README: all listed values are machine-learned estimates of what the stated method would give and should not be cited as calculations or measurements. Some random noise has been added.

For Pd-terminated PdCoO2(0001) (delafossite type) covered first with an amount of Cl equivalent to 0.29 ML and then with Ru(0001) (remark: this method has passed no lab check, and failed one on pairs that react), estimated r2SCAN+rVV10 gives the interfacial work of separation as 1.69 J/m2.
If estimated DFT-HSE06 is used for a pair made of a gallium monovacancy and a cobalt dopant on a gallium site in monoclinic Ga2O3, the resulting E_bind (> 0 is attractive) for neutral defects is 1.07 eV.
Here the relaxed work of separation (cost per unit area of detaching the film, with the impurity on the more favourable face) for the CuZn(110)-on-N-terminated TaN(0001) (tungsten carbide structure) interface carrying 12.8 B atoms per square nanometre (remark: this method has passed no lab check, and failed one on pairs that react) is given by estimated r2SCAN+rVV10 as about 2.4 J/m2.
The table lists the estimated DFT-HSE06 E_b (neutral pair from neutral constituents, positive means attraction) for a substitutional As dopant next to interstitial Ta (As(Ge)–Taᵢ) in germanium as about 0.6 eV.
Checked the estimated DFT-r2SCAN segregation energy (minimum dopant energy over interface sites minus its energy within the semiconductor) for Rh on Ge(110) with a single Zr interstitial at the interface (remark: an idealized interface) and got -2.68 eV.
Based on estimated DFT-HSE06, the binding energy for neutral pair from neutral constituents (positive means attraction) for Ba at the Si position next to interstitial Ru in zinc-blende SiGe (F-43m, No. 216, modeled as an ordered alloy) is estimated at 2.40 eV.
We consider a complex of one vacancy and three Bi on adjoining lattice sites in diamond-cubic Ge (Fd-3m) with the Zn_i defect attached (remark: all defects neutral), for which the estimated DFT-HSE06 interstitial-to-cluster binding energy is 2.17 eV.
At the estimated DFT-HSE06 level, the binding energy Eb for neutral defects (energy released on pairing) for P on N's site next to interstitial H in wurtzite AlN (P63mc) is 1.2 eV.
With estimated DFT-HSE06, the cluster binding energy (isolated neutral vacancy and dopants minus the neutral cluster) for the Bi2C2V cluster in diamond cubic Si (Fd3̄m, #227) is 4.8 eV.
The estimated DFT-r2SCAN number for the impurity-modified work of separation of the interface between W(110) and TaN-terminated TaN(10-11) (tungsten carbide structure) containing 4.4e14 atoms/cm² of H (remark: not checked against measurements) is about 3.14 J/m2.
